Properties predicted by machine learning (not simulated directly):

| Formula | Symmetry | Method | Shear modulus μ [GPa] |
|---|---|---|---|
| tetragonal CaMg₅S₈ (calcium magnesium sulfide) | I-4, tetragonal | ML-r²SCAN | 19.4 |